Formula & Space group & Method & Remark & Top optical phonon [cm⁻¹] \\
\hline
BaMg$_3$O$_4$ & #8 & ML-DFT (r2SCAN) & without LO-TO splitting & 638 \\
Mg$_5$CaO$_6$ & #12 & ML-DFT (r2SCAN) & without LO-TO splitting & 607 \\
Ca$_2$Ni$_3$Ge & #166 & ML-DFT (r2SCAN) & without LO-TO splitting & 267 \\
MgBi$_2$IrO$_6$ & #146 & ML-DFT (r2SCAN) & without LO-TO splitting & 653 \\
LiMoS$_2$ & #2 & ML-DFT (r2SCAN) & without LO-TO splitting & 422 \\
BaCa(LaO3)F & Cm & ML-DFT (r2SCAN) & without LO-TO splitting & 500 \\
Ag$_2$PdF$_4$ & #14 & ML-DFT (r2SCAN) & without LO-TO splitting & 500 \\
ZnGeSiO$_5$ & #9 & ML-r2SCAN+rVV10 & without LO-TO splitting & 1023 \\
Al5P3Se3 & Pmm2 & ML-DFT (r2SCAN) & without LO-TO splitting & 481 \\
K$_3$Mn$_2$Sn$_3$TeAs$_4$ & #1 & ML-DFT (r2SCAN) & without LO-TO splitting & 240 \\
BaTiTeO$_6$ & #163 & ML-DFT (r2SCAN) & without LO-TO splitting & 710 \\
MnHfSb$_2$O$_8$ & #65 & ML-r2SCAN+U & without LO-TO splitting & 776 \\